# Predictions of a model fitted to DFT for materials that may not exist (not first-principles results)

We ran ML-r2SCAN on a neutral S vacancy in Y6SiSe3S2 [C2/m] (S-rich) and found that its ΔE_f is 4.91 eV.